Predictions of a model fitted to DFT for possibly hypothetical materials (not calculations).

At the ML-r2SCAN+rVV10 level, cubic TiN (100)/cubic BAs (110) (remark: this method failed a lab check) shows an ideal work of separation (W_sep) of 0.97 J m-2.
According to ML-r2SCAN+rVV10, hexagonal Ni3N (10-11)/cubic NdHg (100) (remark: this method failed a lab check) has an ideal work of separation (W_sep) of 3.77 J m-2.
At the ML-r2SCAN+rVV10 level, P-3m1 HfTe2(0001) on I4/m CsAgO(110) (remark: this method failed a lab check) shows an ideal work of separation (W_sep) of 0.28 J m-2.
According to ML-r2SCAN+rVV10, Ia-3 AgSbF6(100) on Pmn21 Cu2CdSiS4(010) (remark: this method failed a lab check) has an ideal work of separation (W_sep) of 0.40 J m-2.
According to ML-r2SCAN+rVV10, cubic ZrN (100)/tetragonal HfSiS (001) (remark: this method failed a lab check) has an ideal work of separation (W_sep) of 1.22 J m-2.
At the ML-r2SCAN+rVV10 level, tetragonal Mn3Ga (001)/tetragonal FeNi (001) (remark: this method failed a lab check) shows an ideal work of separation (W_sep) of 4.76 J m-2.
According to ML-r2SCAN+rVV10, tetragonal NbRu (111)/cubic InSb (110) (remark: this method failed a lab check) has an ideal work of separation (W_sep) of 2.62 J m-2.
According to ML-r2SCAN+rVV10, orthorhombic GeSe (100)/cubic CuBr (110) (remark: this method failed a lab check) has an ideal work of separation (W_sep) of 0.29 J m-2.
At the ML-r2SCAN+rVV10 level, cubic CaO (100)/orthorhombic SnWO4 (010) (remark: this method failed a lab check) shows an ideal work of separation (W_sep) of 0.46 J m-2.
According to ML-r2SCAN+rVV10, hexagonal Dy (10-11)/cubic LiBr (110), coincidence cell 3 (remark: this method failed a lab check) has an ideal work of separation (W_sep) of 0.73 J m-2.
At the ML-r2SCAN+rVV10 level, cubic LaSn3 (100)/hexagonal TlInS2 (0001) (remark: this method failed a lab check) shows an ideal work of separation (W_sep) of 0.56 J m-2.
At the ML-r2SCAN+rVV10 level, W (100) (Im-3m)/tetragonal Ba2HfS4 (001) (remark: this method failed a lab check) shows an ideal work of separation (W_sep) of 1.59 J m-2.
According to ML-r2SCAN+rVV10, orthorhombic Sb2S3 (100)/cubic InAs (110) (remark: this method failed a lab check) has an ideal work of separation (W_sep) of 0.29 J m-2.
At the ML-r2SCAN+rVV10 level, trigonal HfSe2 (0001)/cubic Ca (111), coincidence cell 2 (remark: this method failed a lab check) shows an ideal work of separation (W_sep) of 1.52 J m-2.
At the ML-r2SCAN+rVV10 level, tetragonal HfO2 (101)/trigonal Ge2Sb2Te5 (0001) (remark: this method failed a lab check) shows an ideal work of separation (W_sep) of 0.38 J m-2.
According to ML-r2SCAN+rVV10, Pnma SrGd2O4(001) on Pnnm InS(100) (remark: this method failed a lab check) has an ideal work of separation (W_sep) of 0.72 J m-2.
According to ML-r2SCAN+rVV10, Fm-3m Pb(100) on P4/nmm BaHI(001) (remark: this method failed a lab check) has an ideal work of separation (W_sep) of 0.25 J m-2.
According to ML-r2SCAN+rVV10, R-3c AlF3(10-11) on Cmcm InPO4(001) (remark: this method failed a lab check) has an ideal work of separation (W_sep) of 1.37 J m-2.
At the ML-r2SCAN+rVV10 level, cubic YZn (111)/hexagonal ZrNi3 (0001) (remark: this method failed a lab check) shows an ideal work of separation (W_sep) of 3.34 J m-2.
According to ML-r2SCAN+rVV10, monoclinic TaTe2 (20-1)/cubic Cs (111) (remark: this method failed a lab check) has an ideal work of separation (W_sep) of 0.98 J m-2.
At the ML-r2SCAN+rVV10 level, orthorhombic TiSi (001)/trigonal Te (10-10) (remark: this method failed a lab check) shows an ideal work of separation (W_sep) of 1.49 J m-2.
At the ML-r2SCAN+rVV10 level, cubic Pd13Te3 (111)/tetragonal InPS4 (100) (remark: this method failed a lab check) shows an ideal work of separation (W_sep) of 1.50 J m-2.
At the ML-r2SCAN+rVV10 level, cubic MgSe2 (100)/tetragonal Na4OI2 (001) (remark: this method failed a lab check) shows an ideal work of separation (W_sep) of 0.25 J m-2.
According to ML-r2SCAN+rVV10, cubic Ta (100)/cubic Bi12GeO20 (100), coincidence cell 2 (remark: this method failed a lab check) has an ideal work of separation (W_sep) of 3.95 J m-2.
According to ML-r2SCAN+rVV10, cubic LaSe (100)/tetragonal CuGaSe2 (110) (remark: this method failed a lab check) has an ideal work of separation (W_sep) of 1.15 J m-2.
At the ML-r2SCAN+rVV10 level, cubic Na2S (111)/tetragonal SnO2 (110) (remark: this method failed a lab check) shows an ideal work of separation (W_sep) of 0.62 J m-2.
At the ML-r2SCAN+rVV10 level, cubic PbTe (100)/hexagonal SrCuAs (0001) (remark: this method failed a lab check) shows an ideal work of separation (W_sep) of 0.84 J m-2.
At the ML-r2SCAN+rVV10 level, Fm-3m ScSb(100) on P63mc AlN(10-10) (remark: this method failed a lab check) shows an ideal work of separation (W_sep) of 1.16 J m-2.
According to ML-r2SCAN+rVV10, orthorhombic Cu2GeTe3 (010)/tetragonal SrS2 (001) (remark: this method failed a lab check) has an ideal work of separation (W_sep) of 0.85 J m-2.
According to ML-r2SCAN+rVV10, cubic MgSc2S4 (110)/cubic KTaO3 (110) (remark: this method failed a lab check) has an ideal work of separation (W_sep) of 1.15 J m-2.
According to ML-r2SCAN+rVV10, cubic CoSi2 (111)/orthorhombic GdScO3 (100) (remark: this method failed a lab check) has an ideal work of separation (W_sep) of 1.77 J m-2.
According to ML-r2SCAN+rVV10, cubic Ar (111)/tetragonal ZrO2 (001) (remark: this method failed a lab check) has an ideal work of separation (W_sep) of 0.14 J m-2.